# Surrogate-model predictions for real and hypothetical materials (not simulated directly)

We ran ML-hybrid DFT (HSE06) on Sr₂SeO₄ (P2₁, #4) and found that its high-frequency dielectric constant is 3.0.
We ran ML-PBEsol+U on AlF₃ (R3̄c, #167) and found that its high-frequency dielectric constant is 2.0.
We ran ML-DFT (r2SCAN) on Mg₄TeSe₂S (P4̄m2, #115) and found that its optical dielectric constant calculated with r2SCAN is 4.4.
We ran ML-HSEsol on Al₄GeTe₄ (I4̄, #82) and found that its high-frequency dielectric constant is 8.
We ran ML-hybrid DFT (HSE06) on ordered Cs₀.₅K₁.₅O (P3̄m1, #164) and found that its high-frequency dielectric constant is 3.1.
When La₂Fe₂S₅ (Cmc2₁, #36) is calculated with ML-r²SCAN and PBEsol+U, the high-frequency dielectric constant is 11.
We ran ML-HSE06, on the structure from r²SCAN+rVV10 on CaSiTe₂ (C2/c, #15) and found that its HSE06 electronic dielectric constant is 9.
When SrLaGa₃OS₆ (P2₁, #4) is calculated with ML-hybrid DFT (HSE06), the high-frequency dielectric constant is 4.8.